Estimated by a model fitted to DFT

{"formula": "F-43m BAs(110) on Cmcm TlI(010)", "xc": "ML-estimated r2SCAN+rVV10", "work of separation (WoS) [J m-2]": 0.33}
{"formula": "CaCu5-type YCo5 (10-10) deposited on cubic TiC (100)", "xc": "ML-estimated r2SCAN+rVV10", "work of separation (WoS) [J m-2]": 3.18}
{"formula": "tetragonal Pd4S (100) deposited on tetragonal ZnF2 (100)", "xc": "ML-estimated r2SCAN+rVV10", "remark": "this method failed a lab check: work of separation", "work of separation (WoS) [J m-2]": 0.65}
{"formula": "fluorite-type DyH2 (110) deposited on orthorhombic BiNbO4 (010)", "xc": "ML-estimated r2SCAN+rVV10", "remark": "this method failed a lab check: work of separation", "work of separation (WoS) [J m-2]": 1.66}
{"formula": "FeB-type ZrGe (001) deposited on orthorhombic Pb3O4 (110)", "xc": "ML-estimated r2SCAN+rVV10", "remark": "this method failed a lab check: work of separation", "work of separation (WoS) [J m-2]": 1.74}
{"formula": "Fm-3m YSe(100) on Pm-3m CsPbF3(110)", "xc": "ML-estimated r2SCAN+rVV10", "remark": "this method failed a lab check: work of separation", "work of separation (WoS) [J m-2]": 0.9}
{"formula": "rhombohedral RbLaS2 (10-14) deposited on orthorhombic AlInN2 (100) [wurtzite (11-20)]", "xc": "ML-estimated r2SCAN+rVV10", "work of separation (WoS) [J m-2]": 0.81}
{"formula": "AgMg (110) on rock salt-type BaO (110)", "xc": "ML-estimated r2SCAN+rVV10", "remark": "this method failed a lab check: a work of adhesion's change between two substrates", "interfacial cleavage energy [J m-2]": 1.02}
{"formula": "hexagonal Hf (0001) deposited on cubic Laves phase ZrW2 (110)", "xc": "ML-estimated r2SCAN+rVV10", "work of separation (WoS) [J m-2]": 4.75}
{"formula": "Fd-3m LuIr2(100) on Im-3m W(110)", "xc": "ML-estimated r2SCAN+rVV10", "work of separation (WoS) [J m-2]": 4.91}
{"formula": "P4/mmm MnGa(001) on I4/m Nb5Te4(110)", "xc": "ML-estimated r2SCAN+rVV10", "work of separation (WoS) [J m-2]": 1.74}
{"formula": "cubic LiCl (100) deposited on orthorhombic SrZrO3 (010)", "xc": "ML-estimated r2SCAN+rVV10", "work of separation (WoS) [J m-2]": 0.7}